Estimates, from a fitted model

ML-estimated bulk modulus B [GPa]
FeIr2O4 (Fd-3m) 196
Bi2DyLi2S6Tl 43.2
HfSi12Ru4 183
La0.25Y0.75 37.5
Ag3SbS4 41.0
ZnAlH4S2F5 31.8
KSe3 15.7
V3Rh0.7Mn0.3 (Pm-3n) 205
HIn(SiO3)2 79
Dy0.02Er0.98VO4 138
PbBiSe2I 30.9
divanadium nitride 265
P4Sb5 40.1
B0.9In0.1P (P63mc, No. 186) 144
HCI3 9.4
Sn0.95Ge0.05 48.9
YbBi2Ru2 91
AlPd3 (Pm-3m) 175
Ti0.96Nb0.04C0.98 244
Ti0.3Sc0.7Al1.97 92
Bi12S 35.5
Al0.95In0.05Sb 56
RbNiSO4F 46.5
La3Ga 38.9